Machine-learning estimates, not calculations

Pnma PtGe(011) on Cmcm NbB(111) by estimated r2SCAN+rVV10 => W_sep 2.96 J/m^2
film of MgB2(0001) on Cu(111) by estimated r2SCAN+rVV10 => W_sep 3.93 J/m^2
film of V2AlC(0001) on Ga2AsP(100) [zincblende (110)] by estimated r2SCAN+rVV10 (remark: this method failed a lab check: work of separation) => W_sep 3.08 J/m^2
film of Ni3Se2(10-11) on HfRu(110) by estimated r2SCAN+rVV10 => W_sep 2.61 J/m^2